# Predictions of a model fitted to DFT for possibly hypothetical materials (not first-principles results)

According to ML-r2SCAN, SrLaGaSi3 (space group Fmmm) has a predicted band gap of 0.00 eV.

At the ML-r2SCAN level, amorphous Si93La7 oxynitride with 37% N (remark: a learned potential made the glass) shows a predicted band gap E_g including band-tail states of 3.32 eV.

According to ML-r2SCAN, CaInAlS4 (space group Cmcm) has a modulus of elasticity in shear of 18.5 GPa.

At the ML-r2SCAN+rVV10 with HSE06 band edges level, a H interstitial defect in TeSe2 (space group R-3m) (remark: further charges may be stable) shows a transition level ε(+1/0) measured from the VBM of 0.36 eV.

According to ML-r2SCAN, the neutral Li vacancy in LiPt (space group R-3m) (at the Li-rich extreme) has a defect formation energy of 1.46 eV.

At the ML-r2SCAN level, the (01-12) surface plane of Zr5ON4 (space group R-3m) shows a ΔE_ads(H2O) at the r²SCAN level of -0.93 eV.

At the ML-HSE06 + SOC level, an In0.625Al0.25Ga0.125As/Al0.625Ga0.375As0.75Sb0.25 heterostructure, (001) orientation, at the in-plane lattice constant of InP (remark: this method failed a lab check) shows a barrier height for electrons going from In0.625Al0.25Ga0.125As to Al0.625Ga0.375As0.75Sb0.25 of 0.68 eV.

According to ML-r2SCAN, Y4RuTe3 (space group Cmmm) has a modulus of elasticity in shear of 31.6 GPa.

According to ML-r2SCAN+rVV10, amorphous In39Mg34Sn16Ga11 oxide (remark: a learned potential made the glass) has a formation energy per atom (E_form) of -2.11 eV/atom.

According to ML-r2SCAN with HSE06's shift, Hf–P–O glass (18.1 at.% Hf, 13.1 at.% P and 68.8 at.% O) (remark: a learned potential made the glass; this method failed a lab check) has a predicted Tauc band gap of 6.07 eV.

According to an ML model of a dielectric-dependent hybrid + SOC, a SrxPb1−xSnO3 (x = 0.5)/YScO3 heterostructure, (001) orientation, at the in-plane lattice constant of SrHf0.75Ti0.25O3 (remark: this method failed a lab check) has a barrier height for electrons going from Sr0.5Pb0.5SnO3 to YScO3 of 2.86 eV.

At the ML-r2SCAN, quasi-harmonic to first order level, MnCo4In3 (space group R-3m) shows a direction-averaged linear expansion coefficient α_L(300 K) computed with the r2SCAN functional of 15.3 10⁻⁶/K.